However they are worded, all statements below give machine-learned estimates of the named method's results, not calculations or measurements. Some random noise has been added.

The complex binding energy (sum of the two neutral formation energies minus that of the neutral pair) for the nearest-neighbour configuration of a single C atom replacing W and Re occupying one W site in monolayer WSe2, according to ML-HSE06, is 0.7 eV.
The neutral-pair binding energy that ML-HSE06 assigns to interstitial Fe with a single Bi atom replacing Ga as its nearest neighbour in GaSb is 0.8 eV.
Note on Nb at an interstitial site placed at the TiSi2-on-Ge(001) interface (remark: an idealized interface): interface segregation energy with ML-r2SCAN is about -3.4 eV.
Turning to the defect in germanium made by adding an extra Mo atom between lattice sites to a complex of one vacancy and three Sn on adjoining lattice sites, the ML-HSE06 incremental binding energy (separate cluster and interstitial minus the combined complex, all neutral) amounts to about 1.9 eV.
At the ML-r2SCAN level, the segregation energy (negative when the best interface site is more stable than a site inside the semiconductor) for the Nb3Sn/Si(001) heterointerface hosting Be on the Si sublattice (remark: an idealized interface) is -2.2 eV.
Note that the ML-r2SCAN interfacial segregation energy (energy at the preferred interface site, taking the semiconductor interior as zero) for a single Fe interstitial sitting between the NbB (relaxed from COD 1511254) film and the Si(001) surface (remark: an idealized interface) is -2.4 eV.
The ML-r2SCAN prediction for the segregation energy (final minus initial energy as the dopant leaves the semiconductor interior for the best interface site) of a single Ti interstitial at the plane of contact between Sc and Ge(001) (remark: an idealized interface) is about -1.17 eV.
For a single Cl interstitial at the plane of contact between Co and Si(001) (remark: an idealized interface), the ML-r2SCAN dopant segregation energy is -3.7 eV.
What does ML-HSE06 give for the defect-pair binding energy (all species neutral, positive for attraction) of one Sb atom in place of a host Te atom next to an extra O atom between lattice sites in zinc-blende CdTe? 0.98 eV.
Our ML-HSE06 estimate of the trap binding energy (last interstitial only, all species neutral, positive if trapped) for an interstitial Zn atom trapped by a complex of one vacancy and two Se on adjoining lattice sites in silicon is about 4.0 eV.
Result for HfO2(-111) (baddeleyite structure) covered first with 11.5 atoms of B per square nanometre and then with Ta(110) (remark: this method failed a lab check: a work of adhesion's change between two substrates), ML-r2SCAN+rVV10 level, relaxed work of adhesion: 0.8 J/m2.
We report the ML-HSE06 pairing energy (isolated neutral defects minus neutral pair, positive if bound) for a complex of substitutional Sn on the Zr site and an interstitial vanadium atom at nearest-neighbour separation in ZrO2 (P21/c) as 0.8 eV.
For the Ag(111)/VSi2(11-21) (C40 structure) boundary decorated with S at an areal density of 3.8 nm^-2 (remark: this method has passed no lab check, and failed one on pairs that react), the ML-r2SCAN+rVV10 relaxed work of adhesion is 0.7 J/m².
In ML-r2SCAN, the impurity-modified work of separation associated with Au(001) in contact with CuAl2-type Ta2B(101) across an interface containing B at a coverage of 1/2 ML (remark: not checked against measurements) is 2.7 J/m².
